Compound	Symmetry	System	Functional	Remark	Result
tetragonal Ir$_{2}$NaSi$_{2}$	P4/nmm, #129	-	ML-r2SCAN meta-GGA	-	Drude plasma energy ħΩ_p 4.3 eV
triclinic ScPSe$_{3}$S	P$\bar{1}$, #2	fluorine-for-sulfur substitution, under the most favorable growth conditions for the defect	ML-r2SCAN+rVV10 with HSE06 band edges	further charges may be stable	formation energy ΔE$_{f}$ with the Fermi level at the center of the bandgap 1.4 eV